Estimates, from a fitted model

# ML-estimated E_g [eV]; ML-estimated volume per atom [Å³]
CdGa2TeSe3 is 2.18, 26.9
Cr3ClO4 is 2.59, 11.94
potassium hafnium copper selenide (KHfCuSe3) is 1.11, 23.9
Bi0.46Sb1.54Se2.93S0.07 is 0.98, 27.2
Na0.92Li0.08NO2 is 3.18, 13.36
thulium rhenium oxide (TmRe3O12) is 3.64, 16.11
rubidium cadmium antimonide (RbCd4Sb3) is 0.38, 30.8
Cs2W2Mo3O16 is 2.91, 15.51
HgS0.57Se0.43 is 0.65, 26.2
cadmium magnesium telluride (Cd0.9Mg0.1Te) is 1.71, 33.3
OTeTi is 0.38, 19.21
Gd12PbO20 is 4.41, 15.23
BaTe0.95O0.05 (Fm-3m) is 3.14, 41.3
KCu4S2.9Ti0.1 is 1.50, 18.05
iridium indium arsenide (IrIn3As3) is 0.51, 23.2
copper gadolinium oxide (Cu2Gd2O5) is 2.16, 13.10